A fitted model's guesses

ML-r2SCAN meta-GGA gives Ru2Si on ZnSe(001) an interface energy E$_{int}$ of 1.41 J/m^2.
ML-r2SCAN with HSE06 band edges gives Si$_{\mathrm{Al}}$ in aluminum nitride (F-43m, #216) (remark: further charges may be stable) a (0/+) donor level above the valence band of 4.45 eV.
ML-r2SCAN, quasi-harmonic to first order gives Th$_{6}$Ag$_{23}$ (Fm-3m, #225) a mean linear thermal expansion coefficient at 300 K from r2SCAN of 15.8 10⁻⁶/K.
ML-r2SCAN+rVV10 gives Tl3NdO3 (P21/m) a hole mass of 0.94 m_e.
ML-r2SCAN+U+rVV10 gives PbBiIn$_{2}$I$_{6}$ (R3, #146) an E$_{f}$ of -0.52 eV atom⁻¹.
ML-r2SCAN meta-GGA gives AgBaSrPSe (P6$_{3}$mc, #186) an ε$_{∞}$ (r2SCAN) of 7.47.
an ML model of a dielectric-dependent hybrid + spin-orbit coupling gives AgTaO3/KTaO3 on Ba0.5Pb0.5TiO3(001) (remark: this method failed a lab check) a conduction band offset (KTaO$_{3}$ relative to AgTaO$_{3}$) of -0.14 eV.
ML-r2SCAN meta-GGA predicts that a (0 0 1) slab of Hf$_{7}$Si$_{6}$Sn$_{8}$Ru$_{14}$ (C2/m, #12) has a workfunction of 4.56 eV.
ML-r2SCAN meta-GGA predicts that a (3 1 0) slab of GeW$_{2}$O$_{6}$ (Pbcn, #60) has a surface energy per unit area of 0.93 J/m^2.
ML-r2SCAN meta-GGA predicts that A-phase vanadium dioxide (P4/ncc, #130) (temperature: 300) has a Tr(κ$_{L}$)/3 of the isotopically pure material at 300 K (BTE, r2SCAN functional) of 9.0 W/(m K).
ML-r2SCAN meta-GGA predicts that Lu$_{2}$ThIn$_{3}$Ni$_{6}$ (P1, #1) has an ω$_{p}$ of 3.03 eV.
ML-r2SCAN+rVV10 with HSE06 band edges gives MgF$_{2}$(101) [P4$_{2}$/mnm] deposited on AlGaAs$_{2}$(100) [P-4m2] [zincblende (110)] a valence band offset (MgF$_{2}$ relative to AlGaAs$_{2}$) of -6.21 eV.
ML-r2SCAN meta-GGA predicts that Ti16Cr4Pd9Rh3 (I-4m2) has an estimated band gap of 0.00 eV.
ML-r2SCAN+rVV10 predicts that C4H2CoN2O5S (P21) has a hole mass of 14.7 m_e.
ML-r2SCAN meta-GGA predicts that K$_{2}$CdTe$_{2}$ (Ibam, #72) has an ε$_{∞}$ (r2SCAN) of 4.56.
ML-HSE06 + spin-orbit coupling gives Hg0.625Mg0.375S/Cd0.5Mg0.5S on Zn0.25Cd0.75Se(001) (remark: this method failed a lab check) a conduction band offset (Cd$_{0.5}$Mg$_{0.5}$S relative to Hg$_{0.625}$Mg$_{0.375}$S) of 0.98 eV.
ML-r2SCAN+rVV10 with HSE06 band edges gives Ni$_{\mathrm{Zn}}$ in ZnIn$_{2}$TeSe$_{3}$ (P1, #1) (remark: further charges may be stable) a (−/0) acceptor level above the valence band of 1.38 eV.
ML-r2SCAN meta-GGA gives YNi$_{2}$ (Fm-3m, #225) an estimated band gap of 0.00 eV.
ML-r2SCAN+rVV10 gives lead tetrachloride (C2/c, #15) an estimated band gap of 2.05 eV.
ML-r2SCAN+rVV10 predicts that Al$_{2}$O$_{3}$-SiO$_{2}$-ZrO$_{2}$ glass (31.6 mol% Al$_{2}$O$_{3}$ and 10.5 mol% ZrO$_{2}$, balance SiO$_{2}$) (remark: a learned potential made the glass) has a ΔE$_{form}$ of -3.10 eV atom⁻¹.
ML-r2SCAN meta-GGA predicts that SrFeIrP$_{2}$ (P1, #1) has an ω$_{p}$ of 1.39 eV.
ML-r2SCAN meta-GGA predicts that La(AsH$_{4}$)$_{3}$ (Fm-3c, #226) has a CBM effective mass of 1.59 m_e.
ML-r2SCAN with HSE06 band edges predicts that H$_{\mathrm{i}}$ in CaZrV$_{2}$O$_{8}$ (I-4m2, #119) (in the growth that favours it most) (remark: further charges may be stable) has a formation energy for E$_{F}$ in the middle of the band gap of -0.08 eV.
ML-r2SCAN meta-GGA predicts that a (0 0 1) slab of HfTaGe (P4/nmm, #129) has a workfunction of 3.01 eV.